{"formula": "Al0.8125Ga0.1875As0.25P0.75/In0.3125Al0.6875As0.0625P0.9375 on GaAs0.125P0.875(001)", "xc": "ML-HSE06+SOC", "remark": "this method failed a lab check", "hole barrier from the first layer into the second [eV]": -0.07}
{"formula": "NiSnF6", "sg": "R-3", "xc": "ML-PBEsol+U", "remark": "without LO-TO splitting", "highest zone-center phonon frequency [cm⁻¹]": 600}